Machine-learning estimates, not calculations

Q: What does ML-predicted r2SCAN+rVV10 give for Fm-3m DyH2(110) on Pm-3n Mo3Ge(100)?
A: The interface separation energy is 2.64 J/m^2.